C49-TiSi2 on AlN(0001) was studied in ML-r²SCAN with HSE06 band edges (remark: this method failed a lab check), where its n-SBH equals 2.62 eV.
Within ML-r²SCAN with HSE06 band edges, the Ge(111)–CrB2 interface (remark: this method failed a lab check) is found to have an n-SBH of 0.67 eV.
TaC on SiGe(110) was studied in ML-r²SCAN with HSE06 band edges (remark: this method failed a lab check), where its n-SBH equals 0.60 eV.
Within ML-r²SCAN with HSE06 band edges, the GaN(000-1)–VIr interface (remark: this method failed a lab check) is found to have an n-SBH of 0.53 eV.